Ba2MgSi2O7 (space group P21/c) by ML-r2SCAN meta-GGA → hole mass 7.6 m_e
BeTi2O2(PO4)2 (space group P21/c, #14), H interstitial by ML-DD-RSH-CAM (remark: further charges may be stable) → transition level above valence band (+1/0) 4.51 eV
AsIrO4 (space group I41md), neutral Ir vacancy, Ir-rich by ML-r2SCAN+U → formation energy 1.17 eV
Ca2Y4Cu6Si2Ge (space group Cmmm, #65) by ML-r2SCAN meta-GGA → resistivity at 300 K 61 μΩ cm